# ML estimates

ML-DFT-HSE06 predicts that Cd4NiS5 [I4] has an optical dielectric constant of 7.3.